the junction between AgTaxSb1−xO3 (x = 0.25) and Sr0.5Ca0.5Zr0.5Ti0.5O3 on a (001) SrTiO3 substrate was studied in an ML model of a dielectric-dependent hybrid+SOC (remark: this method failed a lab check), where its valence-band edge of the first layer above that of the second layer equals 0.69 eV.